Compound & Space group & System & Functional & Remark & Result \\
\hline
Zn2Cu2Ni4PRh & No. 148 & - & ML-DFT (r2SCAN) & - & shear modulus G 56 GPa \\
Mg2RuGa3 & No. 194 & (11-20) facet & ML-DFT (r2SCAN) & - & E_surf 1.15 J/m² \\
La8Zr2Sn12C3 & P-3c1 & - & ML-DFT (r2SCAN) & - & bulk modulus B0 65 GPa \\
Ge/Si0.3125Ge0.6875 heterojunction, strained to ZnSe0.9375Te0.0625 (001) & - & - & ML-HSE06 + spin-orbit coupling & this method failed a lab check & VBO (Ge relative to Si0.3125Ge0.6875) 0.20 eV \\
Mg8SiBi2Te5Se4 & No. 4 & - & ML-r²SCAN+rVV10 & - & E_form -0.91 eV per atom \\
NdCuTe2 & No. 14 & substitutional zirconium on the copper site (Zr_Cu) & an ML model of the study of a defect (r²SCAN, against HSE06's band edges) & further charges may be stable & defect formation energy for a midgap Fermi level, minimized over the allowed atomic chemical potentials 2.81 eV \\
MnPt2O6 & No. 162 & absolute temperature 300 K & ML-r²SCAN+rVV10 & - & isotope-pure lattice thermal conductivity (LTC) 41 W/(m·K) \\
Al (111) bonded to diamond-structured C (001) & - & - & ML-r²SCAN+rVV10 with HSE06 band edges & - & n-type SBH 4.37 eV \\
InSiTe (2L) & - & - & ML-r²SCAN+rVV10 & this method failed a lab check & W_sep 0.258 J/m² \\
SrSn0.25Ti0.75O3/NaTa0.5Sb0.5O3 heterojunction, strained to YScO3 (001) & - & - & an ML model of a dielectric-dependent hybrid + spin-orbit coupling & this method failed a lab check & CBO (NaTa0.5Sb0.5O3 relative to SrSn0.25Ti0.75O3) 0.67 eV \\
Hf2ZrO6 & No. 117 & (211) facet & ML-DFT (r2SCAN) & - & E_surf 1.39 J/m² \\
P63/mmc MoS2(0001) on I4/mcm TlInSe2(110) & - & - & ML-r²SCAN+rVV10 with HSE06 band edges & - & VBO (MoS2 relative to TlInSe2) -0.93 eV \\
Ba2ScNbO6 & No. 5 & substitutional zirconium on the scandium site (Zr_Sc) & ML-hybrid DFT (HSE06) & further charges may be stable & (1+/0) thermodynamic transition level above the valence band edge 3.99 eV \\
Si2N2O (100) with a MoC (10-10) overlayer & - & - & ML-r²SCAN+rVV10 with HSE06 band edges & this method failed a lab check & n-type SBH 3.87 eV \\
V2Os3Al & No. 164 & - & ML-r²SCAN, quasi-harmonic to first order & - & average linear CTE at 300 K (r2SCAN) 6.0 ×10⁻⁶ K⁻¹ \\
PtHfO4 & No. 15 & absolute temperature 300 K & ML-DFT (r2SCAN) & - & isotope-pure lattice thermal conductivity (LTC) 16.3 W/(m·K) \\